{"compound": "amorphous 32.5La2O3-29.1HfO2-27.8PbO-10.6SiO2 (mol%)", "method": "ML-r2SCAN", "remark": "a learned potential made the glass", "static dielectric constant": 22.0}
{"compound": "InSb/In0.5625Al0.4375As0.6875Sb0.3125 heterojunction, coherently strained to (001)-oriented InAs", "method": "ML-HSE06 with spin–orbit coupling", "remark": "this method failed a lab check", "hole barrier from the first layer into the second [eV]": 0.84}